Estimates, from a fitted model

# ML-estimated transverse sound velocity [km/s]; ML-estimated melting temperature T_m [kelvin]; ML-estimated enthalpy of formation [eV/atom]
Ca<sub>2</sub>Be<sub>2</sub>H<sub>2</sub>C<sub>5</sub>N<sub>10</sub> is 3.64 1200 -0.51
Al<sub>2</sub>CuS<sub>4</sub> is 3.17 1400 -1.10
Cr<sub>4</sub>Cu<sub>3</sub>Sb<sub>6</sub>O<sub>24</sub> is 3.79 1600 -1.69
Fe5N2 is 3.20 1300 -0.08
Lu<sub>2</sub>Se<sub>2</sub>O<sub>7</sub> is 2.38 1400 -2.37
RbCa(IrAs)<sub>4</sub> is 2.00 1700 -0.56
Mg1.88Ba0.12Ge0.44Sn0.55Bi0.01 is 3.09 1200 -0.36
YbRu<sub>4</sub>As<sub>12</sub> is 2.93 1500 -0.46
Ti<sub>2</sub>AlSe is 3.53 1800 -0.83
Mn<sub>2</sub>AlC is 4.16 1600 -0.20
Zr<sub>3</sub>GeC<sub>2</sub> is 4.19 2700 -1.02
Yb(P<sub>3</sub>Fe)<sub>4</sub> is 4.66 1600 -0.57